Estimates for ideal, clean interfaces

* Fm-3m ScSe(100) on Fd-3m TiW(111) [bcc (111)]: ML-estimated r2SCAN+rVV10 work of separation 2.14 J/m²
* cubic ErAs(100) on tetragonal Hf2Si(211): ML-estimated r2SCAN+rVV10 work of separation 1.99 J/m²
* hexagonal Hf(0001) on cubic ZrMo2(100): ML-estimated r2SCAN+rVV10 work of separation 4.21 J/m²
* cubic Au(110) on cubic Gd2Sn2O7(110): ML-estimated r2SCAN+rVV10 (remark: this method failed a lab check: work of separation) work of separation 0.84 J/m²
* Al3Sc(111) on BaWO4(101) (scheelite structure): ML-estimated r2SCAN+rVV10 (remark: this method failed a lab check: a work of adhesion's change between two substrates) work of separation 0.62 J/m²
* Pm-3m LaMg(110) on Cmcm Hf3AlN(001): ML-estimated r2SCAN+rVV10 work of separation 2.17 J/m²
* cubic NdSb(100) on hexagonal Pm(0001): ML-estimated r2SCAN+rVV10 work of separation 1.64 J/m²
* Pm-3m ZrRu(111) on Fd-3m LaRh2(111): ML-estimated r2SCAN+rVV10 work of separation 3.13 J/m²
* tetragonal YB4(001) on cubic Na3OCl(100): ML-estimated r2SCAN+rVV10 (remark: this method failed a lab check: work of separation) work of separation 3.14 J/m²
* trigonal TiSe2(0001) on hexagonal Tm(0001): ML-estimated r2SCAN+rVV10 work of separation 3.07 J/m²
* tetragonal Mo2N(001) on tetragonal CuInTe2(110): ML-estimated r2SCAN+rVV10 (remark: this method failed a lab check: work of separation) work of separation 1.76 J/m²
* Cr(110) on Ti-ended Ti2GaC(0001) (211 MAX structure): ML-estimated r2SCAN+rVV10 (remark: this method has passed no lab check, and failed one on pairs that react) work of separation 4.42 J/m²